Machine-learning estimates, not calculations

1. hexagonal NbN (10-10)/CsCl-type PrMg (110) interface: ML-estimated r2SCAN+rVV10 work of separation 2.56 J/m²
2. fcc Cu (100)/scheelite-type CaZnF₄ (112) interface: ML-estimated r2SCAN+rVV10 (remark: this method failed a lab check: work of separation) work of separation 0.77 J/m²
3. hexagonal TaSi₂ (10-10)/tetragonal Ni₃P (101) interface: ML-estimated r2SCAN+rVV10 work of separation 3.88 J/m²
4. fcc Cu (100)/rhombohedral RbSmO₂ (0001) interface: ML-estimated r2SCAN+rVV10 (remark: this method failed a lab check: work of separation) work of separation 0.42 J/m²
5. Pnma SnSe(100) on R-3c LaAlO3(0001): ML-estimated r2SCAN+rVV10 work of separation 0.55 J/m²
6. face-centered cubic Pb (111)/rhombohedral RbLaS₂ (10-14) interface: ML-estimated r2SCAN+rVV10 (remark: this method failed a lab check: work of separation) work of separation 0.46 J/m²
7. Pm-3m Na3OCl(100) on Fm-3m NaF(100): ML-estimated r2SCAN+rVV10 work of separation 0.76 J/m²
8. hexagonal Zr (10-11)/cubic GaN (110) interface: ML-estimated r2SCAN+rVV10 (remark: this method failed a lab check: work of separation) work of separation 3.61 J/m²
9. cubic BaMoO₃ (110)/cubic Sc₃InN (110) interface: ML-estimated r2SCAN+rVV10 work of separation 1.94 J/m²
10. hexagonal NbAu₂ (10-11)/tetragonal Pd₄Se (001) interface: ML-estimated r2SCAN+rVV10 work of separation 3.45 J/m²
11. P42/mnm CoGa3(001) on Pm-3m Pd3Sn(100): ML-estimated r2SCAN+rVV10 work of separation 3.93 J/m²
12. Pm-3n Nb3Sn(100) on Fm-3m CaO(100): ML-estimated r2SCAN+rVV10 (remark: this method failed a lab check: work of separation) work of separation 1.35 J/m²
13. hexagonal Be (0001)/orthorhombic LaRh (001) interface: ML-estimated r2SCAN+rVV10 work of separation 2.59 J/m²
14. tetragonal FePt (001)/orthorhombic perovskite BaTiO₃ (100) interface: ML-estimated r2SCAN+rVV10 (remark: this method failed a lab check: work of separation) work of separation 3.35 J/m²
15. tetragonal Hf₃Ge₂ (111)/hexagonal GaN (10-10) interface: ML-estimated r2SCAN+rVV10 (remark: this method failed a lab check: work of separation) work of separation 3.02 J/m²
16. cubic ErSb (100)/tetragonal Sn (100) interface: ML-estimated r2SCAN+rVV10 work of separation 0.98 J/m²
17. hexagonal SrAgP (10-10)/cubic BaZrO₃ (100) interface: ML-estimated r2SCAN+rVV10 work of separation 0.88 J/m²
18. cubic LuRh₂ (111)/tetragonal MoSi₂ (110) interface: ML-estimated r2SCAN+rVV10 work of separation 4.39 J/m²
19. Fm-3m HoS(100) on Pm-3m SrMg(100): ML-estimated r2SCAN+rVV10 work of separation 1.02 J/m²
20. tetragonal MoSi₂ (110)/cubic Si (100) interface: ML-estimated r2SCAN+rVV10 (remark: this method failed a lab check: work of separation) work of separation 2.32 J/m²
21. orthorhombic BaCO₃ (101)/pyrochlore La₂Sn₂O₇ (100) interface: ML-estimated r2SCAN+rVV10 work of separation 1.16 J/m²
22. cubic Laves phase MgCu₂ (110)/monoclinic As₂S₃ (010) interface: ML-estimated r2SCAN+rVV10 (remark: this method failed a lab check: work of separation) work of separation 1.41 J/m²
23. tetragonal TiH₂ (112)/rhombohedral RbPrSe₂ (0001) interface: ML-estimated r2SCAN+rVV10 (remark: this method failed a lab check: work of separation) work of separation 0.33 J/m²
24. P-3m1 Zr5Te6(10-10) on Pnma MoGe2(001): ML-estimated r2SCAN+rVV10 work of separation 2.16 J/m²